Properties predicted by machine learning for real and hypothetical materials (not first-principles results).

[ML-r2SCAN meta-GGA] HfRuFeTa (F-43m, cubic): density of states effective mass for electrons = 1.3 m₀